# Surrogate-model predictions for possibly hypothetical materials (not calculations)

We ran ML-r2SCAN on amorphous SiO2/HfO2 with an oxide layer of 75% Eu and 25% Ge (remark: a learned potential made the glass; this method failed a lab check; the HfO2 is largely crystalline) and found that its ΔVt is -0.363 V.
When an amorphous SiO2/HfO2 gate stack with 75% Sn–25% V oxide dipole layer is calculated with ML-r2SCAN (remark: a learned potential made the glass; this method failed a lab check; the HfO2 is largely crystalline), the ΔVt is -0.080 V.
When an amorphous SiO2/HfO2 gate stack with 75% Na–25% In oxide dipole layer is calculated with ML-r2SCAN (remark: a learned potential made the glass; this method failed a lab check; the HfO2 is largely crystalline), the ΔVt is -1.331 V.
When an amorphous SiO2/HfO2 gate stack with 50% Ho–50% Lu oxide dipole layer is calculated with ML-r2SCAN (remark: a learned potential made the glass; this method failed a lab check; the HfO2 is largely crystalline), the ΔVt is -0.287 V.